hexagonal Sn3GaCa2 (10-14) surface (space group No. 194) by ML-r2SCAN -> surface energy σ 0.6 J/m²
β-(Al0.25Ga0.75)2O3/β-Al0.5In0.5GaO3 heterojunction, (−201) orientation, at the in-plane lattice constant of β-AlGaO3 by an ML model of a dielectric-dependent hybrid with spin–orbit coupling (remark: this method failed a lab check) -> CBO (β-Al0.5In0.5GaO3 relative to β-Al0.5Ga1.5O3) -0.4 eV
monoclinic Fe3MgO4 (space group No. 10) by ML-HSE06 -> estimated band gap Eg 2.3 eV
AuIn2(111)/ML h-BN junction by ML-r2SCAN+rVV10 with HSE06 band edges (remark: this method failed a lab check) -> φBn 2.7 eV
Rb2CdCl4 (space group Pnma) by ML-r2SCAN+rVV10 (remark: without LO-TO splitting) -> ω_max(Γ) 289 cm-1
amorphous zinc aluminum oxide (Zn0.54Al0.46O1.23) by ML-r2SCAN (remark: a learned potential made the glass) -> static dielectric constant ε0 10
orthorhombic KCo6Se2 (space group No. 69) by ML-r2SCAN -> ωp 2.5 eV
Sr(111) on LaGaO3(120) (orthorhombic perovskite structure) by ML-r2SCAN+rVV10 with HSE06 band edges -> φBn 1.5 eV